{"formula": "a-Si0.16S0.84", "xc": "ML-DFT (r2SCAN)", "remark": "a learned potential made the glass", "static dielectric constant": 4.5}
{"formula": "a-Al0.37Te0.36Se0.27", "xc": "ML-DFT (r2SCAN)", "remark": "a learned potential made the glass", "static dielectric constant": 11}
{"formula": "a-Hf0.89Mg0.06Nb0.05O1.96", "xc": "ML-DFT (r2SCAN)", "remark": "a learned potential made the glass", "static dielectric constant": 19}
{"formula": "a-Si0.36Te0.27Se0.37", "xc": "ML-DFT (r2SCAN)", "remark": "a learned potential made the glass", "static dielectric constant": 7.4}
{"formula": "amorphous tin calcium oxynitride (Ca/(Sn+Ca) = 0.43, N/(N+O) = 0.7)", "xc": "ML-DFT (r2SCAN)", "remark": "a learned potential made the glass", "static dielectric constant": 16}
{"formula": "amorphous zirconium lanthanum oxynitride (La/(Zr+La) = 0.12, N/(N+O) = 0.12)", "xc": "ML-DFT (r2SCAN)", "remark": "a learned potential made the glass", "static dielectric constant": 26}
{"formula": "amorphous silicon zirconium oxynitride (Zr/(Si+Zr) = 0.17, N/(N+O) = 0.28)", "xc": "ML-DFT (r2SCAN)", "remark": "a learned potential made the glass", "static dielectric constant": 7.0}
{"formula": "a-Nb0.59Si0.24Sn0.11Al0.06O2.265", "xc": "ML-DFT (r2SCAN)", "remark": "a learned potential made the glass", "static dielectric constant": 13}
{"formula": "a-In0.24Si0.53Sb0.23", "xc": "ML-DFT (r2SCAN)", "remark": "a learned potential made the glass", "static dielectric constant": 22}
{"formula": "a-Si0.53Hf0.47O2", "xc": "ML-DFT (r2SCAN)", "remark": "a learned potential made the glass", "static dielectric constant": 9}
{"formula": "amorphous Al78Hf15La7 oxide", "xc": "ML-DFT (r2SCAN)", "remark": "a learned potential made the glass", "static dielectric constant": 11}
{"formula": "a-Si0.46B0.29K0.2Li0.05O1.48", "xc": "ML-DFT (r2SCAN)", "remark": "a learned potential made the glass", "static dielectric constant": 5.0}
{"formula": "a-Si–C (9 at.% Si and 91 at.% C, 3.299 g/cm3)", "xc": "ML-DFT (r2SCAN)", "remark": "a learned potential made the glass", "static dielectric constant": 12}
{"formula": "amorphous Si85C8N7 at 2.226 g/cm³", "xc": "ML-DFT (r2SCAN)", "remark": "a learned potential made the glass", "static dielectric constant": 17}
{"formula": "a-Si0.57Bi0.35Ba0.08O1.745", "xc": "ML-DFT (r2SCAN)", "remark": "a learned potential made the glass", "static dielectric constant": 11}
{"formula": "a-Ga0.26Ge0.21Te0.53", "xc": "ML-DFT (r2SCAN)", "remark": "a learned potential made the glass", "static dielectric constant": 19}
{"formula": "amorphous Ta77Si19Ti4 oxide", "xc": "ML-DFT (r2SCAN)", "remark": "a learned potential made the glass", "static dielectric constant": 15}
{"formula": "a-Zr0.54Hf0.46Ox", "xc": "ML-DFT (r2SCAN)", "remark": "a learned potential made the glass", "static dielectric constant": 22}
{"formula": "amorphous Nb0.8Ge0.17As0.03 alloy", "xc": "ML-DFT (r2SCAN)", "remark": "a learned potential made the glass", "static dielectric constant": 19}
{"formula": "a-B0.68Si0.12Ca0.1Al0.1O1.51", "xc": "ML-DFT (r2SCAN)", "remark": "a learned potential made the glass", "static dielectric constant": 4.9}
{"formula": "a-Hf0.49Si0.43B0.08O1.96", "xc": "ML-DFT (r2SCAN)", "remark": "a learned potential made the glass", "static dielectric constant": 9}
{"formula": "amorphous Hf61Zr30Al9 oxide", "xc": "ML-DFT (r2SCAN)", "remark": "a learned potential made the glass", "static dielectric constant": 20}
{"formula": "amorphous Ba54Bi46 oxide", "xc": "ML-DFT (r2SCAN)", "remark": "a learned potential made the glass", "static dielectric constant": 16}
{"formula": "a-Ge0.37Te0.27Se0.36", "xc": "ML-DFT (r2SCAN)", "remark": "a learned potential made the glass", "static dielectric constant": 16}